According to ML-r2SCAN+rVV10, a neutral Co vacancy in Co2H10Er2F10N2 (C2/c) (Co-rich) has an E_form of 3.05 eV.
According to ML-r2SCAN, a neutral Ba vacancy in Ba8Fe3N8 (C2/m) (Ba-rich) has an E_form of 1.92 eV.
At the ML-r2SCAN+rVV10 level, a neutral Te vacancy in CaTe (P3221) (Te-rich) shows an E_form of 4.36 eV.
According to ML-r2SCAN+rVV10, neutral V_Cd in tetragonal ordered Mg0.5Cd0.5Te (I-42d) (Cd-rich regime) has an E_form of 3.35 eV.
According to ML-r2SCAN, neutral V_Ta in rhombohedral Ga3TaSe3Te (R3m) (Ta-rich regime) has an E_form of 3.75 eV.
According to ML-r2SCAN, neutral V_Mo in tetragonal Mo6TiSi (P-4m2) (Mo-rich regime) has an E_form of 2.55 eV.
According to ML-r2SCAN, neutral V_La in monoclinic LaWON2 (P21/c) (La-rich regime) has an E_form of 4.96 eV.
At the ML-r2SCAN+U level, neutral V_Ir in rhombohedral Cd3IrO6 (R-3c) (Ir-rich regime) shows an E_form of 7.48 eV.